Machine-learning estimates for known or invented materials (not calculations):

CsNaAgSb [No. 11] by ML-r²SCAN+rVV10 -> energy of the next conduction band above the lowest one 0.31 eV
KBeMnCl<sub>6</sub> [No. 5] by ML-r²SCAN+U+rVV10 -> estimated minimum direct energy gap 0.86 eV